Compound	Space group	System	Method	Remark	Result
Sr2Zn2As3	C2/m, No. 12	Sn atom occupying an As lattice site	ML-r²SCAN with HSE06 band edges	further charges may be stable	acceptor ionization energy (0/−1) 0.27 eV
ScMn3N3Cl2	R-3m, No. 166	-	ML-r²SCAN	-	estimated band gap 0.00 eV
LaNi4Cd	F-43m	-	ML-r²SCAN	without LO-TO splitting	highest-frequency Γ mode without LO–TO splitting 273 cm-1
a-Sb0.57Ge0.17Se0.15Te0.11	-	-	ML-r²SCAN+rVV10	a learned potential made the glass	E_form 0.05 eV atom⁻¹